{"compound": "AuPO4", "space_group": "C2/c", "method": "ML-DFT (r2SCAN)", "static dielectric constant": 5.70}
{"compound": "S11Cd6As12", "space_group": "C2/m", "method": "ML-r²SCAN+rVV10", "mh [m0]": 1.08}
{"compound": "amorphous ZnO-SnO2-In2O3-Al2O3 (33 mol% SnO2, 9.1 mol% In2O3 and 4.5 mol% Al2O3, balance ZnO)", "method": "ML-r²SCAN+rVV10", "remark": "a learned potential made the glass", "energy of formation [eV/atom]": -1.81}
{"compound": "tetragonal lithium cyanamide (100)/cubic zinc sulfide (110)", "method": "ML-r²SCAN+rVV10 with HSE06 band edges", "Ev(Li2CN2) - Ev(ZnS) [eV]": -0.47}
{"compound": "Sn3Y5Se(10-10) surface", "space_group": "P6_3/mcm", "method": "ML-DFT (r2SCAN)", "E_ads(H) from r2SCAN [eV]": -1.02}
{"compound": "AuZr", "space_group": "P4/mmm", "method": "ML-DFT (r2SCAN)", "plasma frequency ωp [eV]": 6.24}
{"compound": "Cd3Sc5Mg2Sb5S5", "space_group": "P4/nmm", "method": "ML-DFT (r2SCAN)", "shear modulus [GPa]": 32.6}
{"compound": "amorphous Se63In25Sn12", "method": "ML-r²SCAN+rVV10", "remark": "a learned potential made the glass", "mass density [g/cc]": 5.45}
{"compound": "amorphous Si0.5B0.5O1.41N0.23", "method": "ML-r²SCAN+rVV10", "remark": "a learned potential made the glass", "mass density [g/cc]": 2.09}
{"compound": "amorphous Mo83Al17", "method": "ML-DFT (r2SCAN)", "remark": "a learned potential made the glass", "energy of formation [eV/atom]": 0.19}
{"compound": "Sn2Sr3Na3O12", "space_group": "Pm", "system": "at 300 kelvin", "method": "ML-DFT (r2SCAN)", "κL (isotopically pure) [W/(m·K)]": 1.62}
{"compound": "Sn9TiO20", "space_group": "C2/m", "system": "at 300 kelvin", "method": "ML-DFT (r2SCAN)", "κL (isotopically pure) [W/(m·K)]": 26.4}
{"compound": "iridium(111) in contact with vanadium disilicide (11−21)", "method": "ML-r²SCAN+rVV10", "remark": "this method failed a lab check", "reversible work per unit area to separate the interface into two free surfaces [J/m^2]": 4.80}
{"compound": "nickel(111) in contact with Si-terminated lanthanum oxyorthosilicate (010)", "method": "ML-r²SCAN+rVV10 with HSE06 band edges", "electron barrier height [eV]": 2.36}
{"compound": "interface of InxGa1−xP (x = 0.9375) with InxAl1−xP (x = 0.1875), strained to GaAs (001)", "method": "ML-HSE06 with spin–orbit coupling", "remark": "this method failed a lab check", "Ec(In0.1875Al0.8125P) - Ec(In0.9375Ga0.0625P) [eV]": 0.07}
{"compound": "amorphous S54Si21Ga14Se11", "method": "ML-r²SCAN+D3", "remark": "a learned potential made the glass", "predicted bandgap without tail states [eV]": 2.43}